# Machine-learning estimates for possibly hypothetical materials (not first-principles results)

## Fe3PtZr (Pm-3m, cubic), neutral zirconium-site vacancy, Zr-rich regime
ML-r2SCAN results
E_form: 2.83 eV